orthorhombic MgNb₂O₆(100)/hexagonal BeO(11-20) stack / ML-r²SCAN+rVV10 with HSE06 band edges / valence offset (film less substrate) 0.62 eV
Ba4Am2Nb2Cu2O17 in P21/c, (010) surface / ML-r²SCAN+U / surface energy 0.86 J/m²
64.6SiO₂·31.2TiO₂·4.2La₂O₃ glass / ML-r²SCAN (remark: a learned potential made the glass) / estimated gap with tail states 3.33 eV
rhombohedral SrSn₂As₂(0001) on top of cubic RbHgF₃(100) / ML-r²SCAN+rVV10 with HSE06 band edges (remark: this method failed a lab check) / electron barrier 0.10 eV
Li₄CeTiGa₄Ge₂O₁₆ in P222₁, No. 17 / ML-r²SCAN / estimated band gap 2.14 eV
PbTiO₃/BiAl₀.₅Ga₀.₅O₃, strained to SrSnO₃ (001) / an ML model of a dielectric-dependent hybrid + SOC (remark: this method failed a lab check) / electron barrier from the first layer into the second 0.12 eV
CaCo₂(PO₄)₂ in P-1, No. 2 / ML-r²SCAN+U / formation energy -2.43 eV per atom
C6H12V4OS in P-1 / ML-r²SCAN+rVV10 / hole mass 17.0 m_e
Ag₂CdSiS₄ in I-42m, No. 121, neutral S vacancy (V_S), S-rich / ML-r²SCAN / formation energy 2.39 eV
Zn/ZnO(000-1) stack / ML-r²SCAN with HSE06 band edges (remark: this method failed a lab check) / electron barrier -0.07 eV
(Cs,Sm)O_x-inserted amorphous SiO₂/HfO₂ (inserted cations: 75% Cs, 25% Sm) / ML-r²SCAN (remark: a learned potential made the glass; this method failed a lab check; the HfO2 is largely crystalline) / threshold shift -1.802 V
cubic LiBr(100) deposited on cubic V(110) / ML-r²SCAN+rVV10 (remark: this method failed a lab check) / work of separation 1.04 J/m²
Ba₆Ge₂N in P2₁/c, No. 14 / ML-r²SCAN / bulk modulus 22.2 GPa
copper niobium oxide Cu₂Nb₄O₁₁ in P2₁, No. 4, (100) facet / ML-r²SCAN+U / surface energy 0.85 J/m²
LiLuF4 in Pnma, (111) surface / ML-r²SCAN / ionization potential 8.59 eV
AuGaSiO₅ in P2₁/c, No. 14 / ML-r²SCAN+rVV10 / estimated band gap 2.11 eV
Tl2Nb3S6 in I4/m / ML-r²SCAN+rVV10 / mean linear thermal expansion at 300 K 14.0 ppm/K
Fm-3m ThGe(100) on Pna21 BiInO3(100) / ML-r²SCAN+rVV10 with HSE06 band edges (remark: this method failed a lab check) / electron barrier 1.40 eV
corundum-type Al₂O₃(11−20) with a Rh(111) overlayer / ML-r²SCAN+rVV10 (remark: this method failed a lab check) / work of separation 1.54 J/m²
ZrCa2Se4 in Pbam, at 300 K / ML-r²SCAN+rVV10 / isotopically pure lattice thermal conductivity 1.94 W/(m K)
In₄₃Zr₂₅Te₂₆S₆ glass / ML-r²SCAN with HSE06's shift (remark: a learned potential made the glass; this method failed a lab check) / estimated Tauc gap 1.30 eV
zinc metasilicate in Pnma, No. 62, F at the O position (F_O) / ML-r²SCAN with HSE06 band edges (remark: further charges may be stable) / transition level above valence band (0/-1) 5.31 eV
SrF₂(110) with a Na(110) overlayer / ML-r²SCAN+rVV10 with HSE06 band edges / electron barrier 1.81 eV
V-Ag-Bi compound V₃Ag₂Bi in R-3m, No. 166, (02-21) facet / ML-r²SCAN+rVV10 / work function 4.11 eV
Ca21Al17Si2As31 in P321 / ML-r²SCANh / static dielectric constant 15.8
copper ruthenium oxide CuRuO₃ in Fd-3m, No. 227 / ML-r²SCAN / estimated band gap 0.00 eV
zinc manganese nitride ZnMn₂N₄ in I4₁/amd, No. 141, neutral Zn vacancy (V_Zn), Zn-rich / ML-r²SCAN+U / formation energy 2.56 eV
copper nickel manganese oxide Cu₂NiMnO₅ in C2/m, No. 12, T = 300 K / ML-r²SCAN+U / isotopically pure lattice thermal conductivity 15.7 W/(m K)
non-crystalline Fe₈₀Ta₉Ni₃P₈ / ML-r²SCAN (remark: a learned potential made the glass; the modulus is about 15% above a fully relaxed glass's) / Young's modulus 148 GPa
In0.125Ga0.875Sb/In0.375Ga0.625P0.375Sb0.625 on GaAs(001) / ML-HSE06 + SOC (remark: this method failed a lab check) / electron barrier from the first layer into the second -0.03 eV
GaP in F-43m, Cr on Ga's site / an ML model of the study of a defect (r²SCAN, against HSE06's band edges) (remark: further charges may be stable) / defect's formation energy in mid-gap, under the growth that favours it 1.50 eV
54.8B₂O₃·19.1Ta₂O₅·12.2MgO·13.9HfO₂ glass / ML-r²SCAN+rVV10 (remark: a learned potential made the glass) / formation energy -2.76 eV/atom